formula; symmetry; theory; remark; result
monolayer Bi2Te3 on Td-MoTe2; -; ML-r2SCAN+rVV10; -; rigid work of separation 0.25 J m⁻²
monoclinic RbSn2Sb2; C2/m; ML-r2SCAN+rVV10; -; K_0 25.0 GPa
(112) monoclinic Hf2Ni6Rh surface; C2/m; ML-r2SCAN; -; E_vac − E_F 4.50 eV
monoclinic GeMoSe5; P21; ML-r2SCAN+rVV10; -; formation energy per atom -0.40 eV/atom
Sr3Tm4Te8; C2/m; ML-r2SCAN+rVV10; -; plasma energy 3.11 eV
monoclinic ordered BeSiAs0.5P1.5; C2; ML-r2SCAN; -; ε(0) 10.1
TiCo3 on ZnO(000-1); -; ML-r2SCAN with HSE06 band edges; this method failed a lab check; Schottky barrier to the conduction band 0.11 eV
junction between PbZr0.75Ti0.25O3 and SrTi0.25Ge0.75O3, (001) orientation, at the in-plane lattice constant of PrScO3; -; an ML model of a dielectric-dependent hybrid with spin–orbit coupling; this method failed a lab check; valence band offset E_v(PbZr0.75Ti0.25O3) − E_v(SrTi0.25Ge0.75O3) 0.69 eV
CsPb2Br5; I4/mcm; ML-r2SCAN+rVV10; -; estimated bandgap energy 3.35 eV
cadmium telluride (110) covered by WIr; -; ML-r2SCAN with HSE06 band edges; this method failed a lab check; Schottky barrier to the conduction band -0.03 eV
amorphous Ge45Al11Se37As7; -; ML-r2SCAN+rVV10; a learned potential made the glass; energy of formation ΔE_f -0.23 eV/atom
monoclinic CsRbMnBr3Cl; P21; ML-r2SCAN+U+rVV10; -; conduction-band effective mass 0.46 m₀